Machine-learning estimates, not calculations

Calculations on a Cl atom occupying a Se site paired with a F atom occupying a Se site in zinc-blende ZnSe with ML-predicted HSE06 yield a binding energy, neutral complex from neutral partners of 0.97 eV.

Calculations on the N_O-Sb_Ga complex in β-Ga2O3 with estimated HSE06 yield a binding energy (positive if they attract) (Fermi level at the conduction band's bottom) of 0.34 eV.

Calculations on substitutional Li on the B sublattice paired with a Mn_B substitution in h-BN with ML-estimated HSE06 (remark: shallow levels aren't counted) yield a ε(-1/-2) − E_V of 3.6 eV.

With estimated HSE06, we obtain for interstitial H as a nearest neighbour of interstitial Fe in cuprite Cu2O a defect-pair binding energy for Fe_i(+1) + H_i(-1) → Fe_i–H_i(0) of 1.19 eV.